Estimated by a model fitted to DFT

We ran ML-predicted r2SCAN+rVV10 on platinum(111) covered by neodymium hexaboride (111) and found that its ideal work of separation is 3.38 J m⁻². When CaCd2As2(10-11) covered by AuSn(10-10) is calculated with ML-predicted r2SCAN+rVV10 (remark: this method failed a lab check: work of separation), the ideal work of separation is 0.8 J m⁻².